Predictions of a model fitted to DFT for possibly hypothetical materials (not simulated directly).

When AgGaSe2(101)/Pt(110) is calculated with ML-r2SCAN+rVV10 (remark: this method failed a lab check), the work of separation is 2.2 J/m².
We ran ML-r2SCAN+rVV10 on I41md NbAs(001) on P213 CoSi(100) (remark: this method failed a lab check) and found that its work of separation is 4.3 J/m².
We ran ML-r2SCAN+rVV10 on Pbcn Mo2C(111) on P4/nmm LaOBr(001), fit 2 (remark: this method failed a lab check) and found that its work of separation is 0.7 J/m².
When BaHBr(101)/FeAs2(001) is calculated with ML-r2SCAN+rVV10 (remark: this method failed a lab check), the work of separation is 0.8 J/m².
We ran ML-r2SCAN+rVV10 on Ta2B(101)/KSmS2(10-11) (remark: this method failed a lab check) and found that its work of separation is 1.4 J/m².
We ran ML-r2SCAN+rVV10 on TmAu(110)/HfB12(111) (remark: this method failed a lab check) and found that its work of separation is 4.1 J/m².
When cubic ZrO2(111)/FeGa3Ge2(100) (Pbcn) is calculated with ML-r2SCAN+rVV10 (remark: this method failed a lab check), the work of separation is 0.9 J/m².
When BaO(100)/ZnSe(110) is calculated with ML-r2SCAN+rVV10 (remark: this method failed a lab check), the work of separation is 0.5 J/m².